Properties predicted by machine learning for possibly hypothetical materials (not calculations)

With an ML model of the study of a defect (r2SCAN, against HSE06's band edges), we obtain for the N interstitial in GaZn2CuTe4 in Pmn2_1 (remark: further charges may be stable) a defect's formation energy in mid-gap, under the growth that favours it of 3.3 eV.

With ML-r2SCAN with HSE06 band edges, we obtain for Y-site Zr in YPO4 in I4_1/amd (in the growth that favours it most) (remark: further charges may be stable) a formation energy with Fermi level in mid gap of 0.3 eV.